Calculated results with some random noise added

## La2O3 in P-3m1, interstitial B carrying total charge +3, hexagonal
approximate r2SCAN results
remark: The lowest form's or the saddle's largest moves, in the smaller cell and then in HSE06, add up to over 0.8 Å, so HSE06's value is less sure
migration barrier (within the (0 0 1) plane): 1.21 eV

## zinc-blende ZnSe, interstitial C atom in the 0 charge state, unpaired electrons: 2
approximate HSE06 results
remark: If the spin changes on the way, to 0 unpaired electrons, the barrier in r2SCAN could be as low as 0.99 eV; If the spin changes on the way, to 0 unpaired electrons, the barrier in HSE06 could be as low as 0.88 eV; In r2SCAN, in the smaller cell, this record's own spin lies at only 0.86 eV at the highest saddle of the path with 0 unpaired electrons
migration barrier (in all three dimensions): 1.09 eV

## BeO, P interstitial, q = +5, wurtzite
approximate HSE06 results
remark: In r2SCAN another form that isn't compact lies up to 0.1 eV below the one that the barrier counts from
kinetic barrier to long-range diffusion (within the (0 0 1) plane): 3.11 eV

## Cu2O in Pn-3m, interstitially diffusing Pd in the 0 charge state, cuprite
approximate r2SCAN results
long-range migration barrier (in all three dimensions): 0.11 eV

## Si3N4 in P63/m, Fe_int with charge +1, β-phase, unpaired electrons: 3
approximate HSE06 results
activation energy for migration (along [0 0 1]): 0.56 eV

## BN in P63/mmc, migration of interstitial Sn, hexagonal, charge 0, unpaired electrons: 2
approximate r2SCAN results
migration enthalpy (within the (0 0 1) plane): 0.49 eV

## rhombohedral YOF, interstitial Ar atom, q = 0
approximate HSE06 results
kinetic barrier to long-range diffusion (within the (0 0 1) plane): 0.92 eV

## wurtzite AlN, vacancy-mediated Mg_Al (V_Al partner) [-4]
approximate HSE06 results
remark: The guest and the vacancy have formal charges of one sign, so they may repel, and be kept together only by the definition
diffusion barrier (within the (0 0 1) plane): 2.11 eV

## rock-salt MgO, N in interstitial configuration carrying total charge -1
approximate HSE06 results
hopping barrier for long-range diffusion (in all three dimensions): 1.2 eV

## GeO2 in P42/mnm, Ca migration by the interstitial mechanism, rutile, charge +2
approximate r2SCAN results
migration barrier (along [0 0 1]): 0.43 eV

## In2O3, +2 state of Zn atom at an interstitial site, bixbyite
approximate HSE06 results
migration barrier (in all three dimensions): 0.41 eV

## ZrO2, Ag in interstitial configuration carrying total charge +1, monoclinic
approximate r2SCAN results
migration enthalpy (in all three dimensions): 2.24 eV

## Ni, In_Ni–V_Ni pair, fcc
approximate r2SCAN results
activation energy for migration (in all three dimensions): 1.37 eV

## monoclinic HfO2, -1 state of Br on interstitial sites
approximate HSE06 results
remark: The r2SCAN search in 240 sites also met a path whose top is at only about 1.2 eV
activation energy for migration (within the (1 0 0) plane): 1.89 eV

## Al2O3, 0 state of the interstitial Ni atom, θ-phase
approximate r2SCAN results
rate-limiting migration barrier (along [0 1 0]): 0.24 eV

## rock-salt ZrN, interstitial He atom
approximate r2SCAN results
migration barrier (in all three dimensions): 1.28 eV